Values estimated by a neural network for materials that may not exist

Q: What does ML-r²SCAN give for Sr$_{4}$AgRh in No. 26?
A: The bulk resistivity × electron mean free path is 44.0 ×10⁻¹⁶ Ω m².